## MgSc2As2Ir2O (P-1), (011) surface
ML-r²SCAN results
ΔE_S* (r2SCAN): -2.01 eV

## La3Pt5 (Cmmm), (221) surface
an ML model of the study of adsorption in HSE06+D4 (starting from r2SCAN's structures) results
adsorption energy E_ads of CO calculated using HSE06 with the D4 dispersion correction: -1.66 eV

## (102)-oriented Cu11 Ga1 Pt4 surface (I4/mmm)
ML-RPBE results
*OH adsorption energy ΔE from RPBE: 0.08 eV

## Ta5Sn8Rh5W4 (P-3m1), (0001) surface
ML-BEEF-vdW, on RPBE's structures results
BEEF-vdW oxygen adsorption energy E_ads: 0.51 eV

## (131)-oriented Ge2 Si1 Y1 surface (Cmcm)
ML-BEEF-vdW, on RPBE's structures results
BEEF-vdW sulfur adsorption energy E_ads: -1.51 eV

## (11-20)-oriented In1 Po6 S8 surface (R-3)
an ML model of the study of adsorption in HSE06+D4 (starting from r2SCAN's structures) results
adsorption energy E_ads of CO calculated using HSE06 with the D4 dispersion correction: -0.40 eV

## Sc2MoO6 (Pmma), (001) surface
ML-RPBE results
RPBE adsorption energy of Cl: 0.90 eV

## (312)-oriented Ni1 Rh1 Sr2 Zn2 surface (Pmm2)
an ML model of the study of adsorption in HSE06+D4 (starting from r2SCAN's structures) results
adsorption energy E_ads of NH3 calculated using HSE06 with the D4 dispersion correction: -0.87 eV

## (021)-oriented N6 Zr5 surface (C2/m)
ML-r²SCAN results
ΔE_H* (r2SCAN): -0.39 eV

## (10-10)-oriented Al1 Mo1 N7 Ta1 Ti6 surface (P-6m2)
ML-RPBE results
*CO adsorption energy ΔE from RPBE: -1.58 eV

## (100)-oriented Co2 Ge1 Ni1 surface (I4/mmm)
ML-r²SCAN results
ΔE_OOH* (r2SCAN): 3.14 eV

## (221)-oriented Al1 N1 Y3 surface (Pm-3m)
ML-r²SCAN results
ΔE_H* (r2SCAN): -1.26 eV